Surrogate-model predictions for materials that may not exist (not calculations).

| compound | space group | functional | formation energy [eV/atom] |
|---|---|---|---|
| triclinic Ba3Ca3SmB2O9F3 | P-1 | ML-HSE | -3.25 |
| Pr9V2Ga3Ag2O24 | P-1 | ML-r²SCAN | -2.96 |
| monoclinic InMo3N5 | C2/m | ML-GGA-PBEsol | -0.40 |
| orthorhombic Po2Ge4Mo3 | Cmmm | ML-r2SCAN+rVV10 | -0.01 |